Sr2ScYO5 [Ima2]
functional: ML-HSE06 hybrid DFT
estimated band gap with spin-orbit coupling: 4.62 eV

tetragonal Y4V3La [P4/mmm]
functional: ML-r2SCAN meta-GGA
estimated band gap with spin-orbit coupling: 0.00 eV

monoclinic Pd2ZnNa2O6 [C2/m]
functional: ML-HSE06 hybrid DFT
estimated band gap with spin-orbit coupling: 2.99 eV

hexagonal AgCeGe [P6_3mc]
functional: ML-r2SCAN meta-GGA
estimated band gap with spin-orbit coupling: 0.00 eV

orthorhombic GaHf8SbTe16 [Amm2]
functional: ML-r2SCAN+rVV10
estimated band gap with spin-orbit coupling: 0.00 eV

orthorhombic Ba2PIn4 [Amm2]
functional: ML-r2SCAN meta-GGA
estimated band gap with spin-orbit coupling: 0.00 eV

calcium ferrite-type TiCrNaO4
functional: ML-HSE06 hybrid DFT
estimated band gap with spin-orbit coupling: 3.60 eV

monoclinic Cr4Fe2Ge3C3 [C2/c]
functional: ML-r2SCAN meta-GGA
estimated band gap with spin-orbit coupling: 0.00 eV

tetragonal Mo2YTlO8 [I-4]
functional: ML-HSE06 hybrid DFT
estimated band gap with spin-orbit coupling: 3.43 eV

ScIn2Bi12Sb15 [Amm2]
functional: ML-r2SCAN+rVV10
estimated band gap with spin-orbit coupling: 0.00 eV

hexagonal bromine(V) oxide (Br2O5) [P6_3/mmc]
functional: ML-HSE06 hybrid DFT
estimated band gap with spin-orbit coupling: 3.64 eV

cubic PaInO3 [Pm-3m]
functional: ML-r2SCANh
estimated band gap with spin-orbit coupling: 2.84 eV